# A fitted model's guesses for possibly hypothetical materials (not first-principles results)

When CoVO3 (P-1) is calculated with ML-r2SCAN+U, the mean electron mass is 9.6 m_e.
We ran ML-DFT (PBEsol) on the (100) surface of Y2Zr4Zn3N3 (C2/c) and found that its surface energy is 1.59 J/m2.
When Ba3Ga2N4 (C2/c) is calculated with ML-HSE06 hybrid DFT, the predicted band gap is 2.46 eV.
We ran ML-r2SCAN meta-GGA on TbAgSn (P63mc) and found that its phonon-limited resistivity at 300 K is 29.7 μΩ cm.
When N substituting for O (NO) in SrSnO3 (Pnma) (in the growth that favours it most) is calculated with ML-r2SCAN with HSE06 band edges (remark: further charges may be stable), the formation energy with Fermi level in mid gap is 2.99 eV.
We ran ML-r2SCAN meta-GGA on SrPtAg (Pmn2_1) and found that its bulk modulus is 69 GPa.
We ran ML-HSE06+SOC on the Zn0.375Hg0.625S/In0.3125Al0.6875As0.875P0.125 interface grown on InP(001) (remark: this method failed a lab check) and found that its hole barrier from the first layer into the second is -0.45 eV.
We ran ML-r2SCAN meta-GGA on Nb6Cr5Ge (Immm) and found that its plasma frequency is 3.60 eV.
We ran ML-r2SCAN, quasi-harmonic to first order on Mg2SiO4 (R-3) and found that its mean linear thermal expansion at 300 K by r2SCAN is 0.8 10⁻⁶/K.
When BaSr2Ca3P3Br3 (R3m) is calculated with ML-r2SCAN+rVV10, the bulk modulus is 37.0 GPa.
We ran ML-r2SCAN meta-GGA on the TiCu2Al/indium phosphide (001) interface and found that its interface energy is 0.53 J/m².
When P63/mmc Mg(0001) on Pm-3m CsCl(110) is calculated with ML-r2SCAN+rVV10 (remark: this method failed a lab check), the work of separation is 0.26 J/m².
We ran ML-r2SCAN meta-GGA on the (101) surface of Pr3SbO7 (Cmcm) (remark: 4f levels left out) and found that its ionization energy is 5.86 eV.
We ran ML-r2SCAN+rVV10 on a-La23Se45Hf32 (remark: a learned potential made the glass) and found that its Young's modulus is 65 GPa.
When amorphous Hf0.7Y0.3O1.85 on 4H-SiC is calculated with ML-r2SCAN with hybrid band edges (remark: a learned potential made the glass; this method failed a lab check), the electron barrier is 0.68 eV.
We ran ML-r2SCAN+rVV10 on ZnTa2N4 (P4_122) and found that its bulk modulus is 234 GPa.